Properties predicted by machine learning for known or invented materials (not simulated directly).

Task: estimate the ML-r2SCAN result for tetragonal POI [#129].
Answer: estimated band gap 1.29 eV

Task: estimate the ML-r2SCAN result for amorphous As55Te26S19 (remark: a learned potential made the glass).
Answer: static dielectric constant ε_0 17.2